Machine-learning estimates, not calculations

estimated HSE06 gives As on La's site next to interstitial Mn in A-type La2O3 (remark: shallow levels aren't counted) a ε(-4/-5) above the valence band maximum of 5.03 eV. surrogate HSE06 predicts that As on Zr's site next to Br on O's site in Hf0.5Zr0.5O2 in hafnia's polar orthorhombic form, with Hf and Zr in alternate (001) planes (remark: shallow levels aren't counted) has a E(0/-2) − E_VBM of 4.49 eV. ML-HSE06 gives a single Mn atom replacing Zr with an extra Cu atom between lattice sites as its nearest neighbour in m-ZrO2 (remark: shallow levels aren't counted) a 0/-1 charge-state transition energy above the VBM of 3.05 eV. ML-estimated HSE06 predicts that Si on the N sublattice directly beside a single Fe interstitial in beta-Si3N4 (P63/m) (remark: shallow levels aren't counted) has a -2/-3 level, VBM-referenced of 5.57 eV. estimated HSE06 gives F on O's site next to Ni on Hf's site in hafnon, HfSiO4 (remark: shallow levels aren't counted) an energy of the 0/-1 transition above the valence band top of 1.56 eV. ML-estimated HSE06 predicts that a Sc_Si substitution paired with an Y atom occupying a Si site in low quartz (SiO2) (remark: shallow levels aren't counted) has a thermodynamic +1/0 level above the valence band of 1.13 eV. surrogate HSE06 predicts that a nearest-neighbor pair of Ti substituting for Hf and a B atom occupying a Hf site in polar orthorhombic HfO2 (Pca21) (remark: shallow levels aren't counted) has a ε(-2/-3) above the valence band maximum of 5.16 eV. ML-HSE06 gives a complex of Na substituting for C and an O atom at an interstitial site in diamond (remark: shallow levels aren't counted) an energy of the +2/+1 transition above the valence band top of 0.06 eV. ML-estimated HSE06 predicts that Ba substituting for Al paired with Se at a site normally held by N at nearest-neighbour distance in wurtzite AlN (remark: shallow levels aren't counted) has a +2/0 thermodynamic level (from VBM) of 1.41 eV. ML-predicted HSE06 predicts that the nearest-neighbour pair of the N-on-O substitution and a single Sc atom replacing La in rhombohedral LaAlO3 (remark: shallow levels aren't counted) has a location of ε(+3/0) above the valence band edge of 1.5 eV.